Approximate values: calculated results with some random noise added.

The predicted activation energy of diffusion for migration of the Cr$_{W}$–Va$_{W}$ pair in bcc W (remark: The final single points moved r2SCAN's barrier by +0.25 eV, so it depends on the k-points, or on which electronic state a run finds), using approximate r2SCAN, is about 5.37 eV.
Within approximate r2SCAN, the activation energy of diffusion for vacancy-mediated vanadium diffusion on the Ni sublattice in fcc Ni comes to 2.72 eV.
In the approximate r2SCAN description of migration of the Mg$_{Cu}$–Va$_{Cu}$ pair in fcc Cu, the activation energy of diffusion is 1.68 eV.
Question: For Ta migration by the vacancy mechanism in Au (Fm-3m, fcc, on Au's site, paired with a vacancy of Au), what is the activation energy of diffusion in approximate r2SCAN? Answer: 2.06 eV.
